Compound	Symmetry	Method	Resistivity times mean free path along best axis [×10⁻¹⁶ Ω m²]
tetragonal Ta$_{2}$Rh$_{2}$K	P4/mbm, No. 127	ML-r²SCAN	15.4
orthorhombic Pt$_{3}$PdZn$_{2}$	Pmc2$_{1}$, No. 26	ML-r²SCAN	11.6
monoclinic La$_{3}$CuGe$_{3}$	C2/m, No. 12	ML-r²SCAN	48.8
tetragonal Mg$_{3}$PdGa$_{12}$	P4/mmm, No. 123	ML-r²SCAN	8.8